Surrogate-model predictions

estimated HSE06 gives substitutional Y on the Zn site immediately neighbouring I occupying one O site in InGaZnO4 (space group P2/m) (an ordered alloy) a binding energy in the neutral charge state of -0.26 eV.

surrogate HSE06 gives the Li_i defect directly beside one Sr atom in place of a host Ga atom in wurtzite GaN a binding energy (positive if they attract) (Sr_Ga(0) + Li_i(+1) → Sr_Ga–Li_i(+1)) of 0.36 eV.

surrogate HSE06 gives Al at a site normally held by Si with one Be atom in place of a host C atom as its nearest neighbour in zinc-blende SiC a defect-pair binding energy for Al_Si(-1) + Be_C(0) → Al_Si–Be_C(-1) of 0.59 eV.

ML-predicted HSE06 predicts that the Si_Hf-C_i complex in HfZrO4 (space group Pc) (an ordered alloy) has a stabilization energy of the pair in Si_Hf(0) + C_i(-2) → Si_Hf–C_i(-2) of 1.55 eV.

ML-predicted HSE06 gives the nearest-neighbour pair of the Fe-on-In substitution and B occupying one In site in zinc-blende InP (space group F-43m) a binding energy for all-neutral constituents of -0.02 eV.

ML-estimated HSE06 predicts that Mg substituting for Si next to Sn occupying one Zr site in zircon, ZrSiO4 has a binding energy (positive if they attract) (Mg_Si(+1) + Sn_Zr(0) → Mg_Si–Sn_Zr(+1)) of 0.48 eV.

ML-HSE06 gives a single H interstitial immediately neighbouring Zr substituting for Hf in m-HfO2 an energy released by the reaction Zr_Hf(0) + H_i(-1) → Zr_Hf–H_i(-1) of 0.11 eV.

estimated HSE06 gives Hf on La's site next to Ti on La's site in hexagonal La2O3 (space group P-3m1) a fixed-charge binding energy (q = +1) of 0.19 eV.

surrogate HSE06 predicts that Be on Al's site next to Sr on Al's site in wurtzite AlN has a binding energy of the complex formed via Be_Al(0) + Sr_Al(+1) → Be_Al–Sr_Al(+1) of 1.14 eV.

ML-HSE06 predicts that W on the Ge sublattice and Ga substituting for O on neighbouring sites in α-quartz GeO2 (space group P3121) has a binding energy (positive if they attract) (Ga_O(+3) + W_Ge(+2) → Ga_O–W_Ge(+5)) of -1.94 eV.

estimated HSE06 gives Se replacing a Si atom paired with an extra, interstitial F atom in silicon a binding energy (positive if they attract) (Fermi level at mid-gap) of 1.16 eV.

ML-HSE06 gives Be on Al's site next to interstitial O in alpha-Al2O3 (space group R-3c) a stabilization energy of the pair in Be_Al(0) + O_i(+1) → Be_Al–O_i(+1) of 1.53 eV.

estimated HSE06 gives the C_O substitutional defect with a vacant Si site as its nearest neighbour in alpha-quartz SiO2 a binding energy at E_F = the valence band's top of 10.2 eV.

ML-predicted HSE06 predicts that Be substituting for B next to interstitial Cu in bulk hexagonal BN has a charge-conserving binding energy for Be_B(-1) + Cu_i(+2) → Be_B–Cu_i(+1) of 2.95 eV.

ML-HSE06 predicts that N on the P sublattice with Cd substituting for Ga as its nearest neighbour in zinc-blende GaP has a binding energy of the complex formed via Cd_Ga(-1) + N_P(0) → Cd_Ga–N_P(-1) of 0.41 eV.

ML-predicted HSE06 gives a complex of Be substituting for Sn and a Ni atom at an interstitial site in rutile SnO2 an association energy for Be_Sn(0) + Ni_i(+2) → Be_Sn–Ni_i(+2) of 2.37 eV.

estimated HSE06 predicts that a nearest-neighbor pair of an extra, interstitial Ni atom and O on the Se site in bulk 2H-WSe2 has a binding energy of the complex formed via O_Se(0) + Ni_i(+1) → O_Se–Ni_i(+1) of 0.06 eV.

ML-estimated HSE06 gives the Cr_i defect directly beside the In-on-Ga substitution in monoclinic Ga2O3 a binding energy for E_F pinned at the conduction band's bottom of 0.11 eV.

surrogate HSE06 gives a Mg_Ga substitution next to substitutional W on the Ga sublattice in zinc-blende GaAs a binding energy, neutral complex from neutral partners of 1.36 eV.

estimated HSE06 gives a missing magnesium atom next to interstitial chromium in rock-salt MgO a complex binding energy for total charge -2 of 0.95 eV.

ML-predicted HSE06 predicts that Ga replacing an O atom beside Al on the In site in bixbyite In2O3 has a binding energy (positive if they attract) (Al_In(0) + Ga_O(+1) → Al_In–Ga_O(+1)) of 0.94 eV.

ML-estimated HSE06 predicts that Ge on Zn's site next to Mn on Zn's site in wurtzite ZnO has a binding energy at E_F = the conduction band's bottom of 0.31 eV.

estimated HSE06 predicts that the I_S-Li_i pair in 2H-MoS2 (space group P63/mmc) has an energy lowering upon pairing, I_S(+1) + Li_i(+1) → I_S–Li_i(+2) of -0.43 eV.

surrogate HSE06 predicts that interstitial F next to interstitial H in zinc-blende ZnS (space group F-43m) has a Fermi-level-dependent binding energy at the conduction band's bottom of -0.26 eV.